Calculated results with some random noise added

{"formula": "zinc-blende GaAs", "case": "Te at an As site beside a S atom occupying an As site", "xc": "approximate HSE06", "binding energy (positive if they attract) (S_As(+1) + Te_As(+1) → S_As–Te_As(+2)) [eV]": 0.19}
{"formula": "wurtzite GaN", "sg": "P63mc", "case": "As replacing a N atom next to substitutional Be on the Ga sublattice", "xc": "approximate HSE06", "remark": "As_N–Be_Ga can rearrange into a lower defect", "complex binding energy with E_F at the conduction band's bottom [eV]": 0.55}
{"formula": "zinc-blende SiGe", "case": "nearest-neighbour pair of B on the Ge sublattice and a single B atom replacing Ge, an ordered alloy", "xc": "approximate HSE06", "binding energy (Fermi level at mid-gap) [eV]": -0.32}
{"formula": "β-Si3N4", "case": "Ge at a site normally held by Si immediately neighbouring Al at a site normally held by Si", "xc": "approximate HSE06", "complex binding energy with E_F at the valence band's top [eV]": 0.12}